Estimates, from a fitted model

ML-estimated Debye temperature Θ_D [K]
EuOs4As12 = 329
Zr2Pb2O7 = 393
Mg3Ge = 386
AsNaTe = 174
Y0.0232Ir0.5568Rh0.36Se2 [Pa-3] = 241
LaAl2Cu3 = 333
BiPbSeO [P4/nmm] = 169
Cu4AgSi3 [I4/mcm] = 361
LuO3 = 358
LaAs2O2 = 311
Ba7Fe6SiP10 = 307
Nb2CoH9C7 = 396
Sr2CuB2H12O12 = 428
TaTiCN3 = 574
LaPt0.94Si1.06 = 243
Y3Ni2B2N3 = 436
Pd0.99Te0.31Bi0.63Tm0.07 = 166
CeAl2Ge2 [P-3m1] = 296
Gd2AuO5 = 331
Zn12Cr = 307
Na0.1Mn0.9P = 502
Dy0.04Pr0.96 = 153
YSr2PbSe6 = 198
HoPd4B4 = 344
Pr(B3Rh)4 [Im-3] = 611
CInV2 = 477
Cu4SiTeBr2O7 = 286
Ca3(Si3Ru4)2 = 391
AsPrSe = 278
NiGa2Se4 = 215
As0.9702Cu1.08Mn0.93P0.0198 [P4/nmm] = 265
VGa2FeSe2 = 278